Sr4MgS7O26 (space group Pbcm) | ML-r2SCAN (remark: without LO-TO splitting) | top zone-centre optical mode 1315 cm^-1
amorphous Zn57Ga23Co20 oxide | ML-r2SCAN with HSE06's shift (remark: a learned potential made the glass; this method failed a lab check) | predicted optical band gap Eg from the Tauc plot 2.84 eV
Ag4Al5BaMgSc (space group P4/mmm, tetragonal), Va_Ba⁰ center, Ba-rich | ML-r2SCAN | defect formation enthalpy ΔHf 3.20 eV
C7H5KO5S (space group P-1, triclinic) | ML-r2SCAN+rVV10 (remark: without LO-TO splitting) | top zone-centre optical mode 3312 cm^-1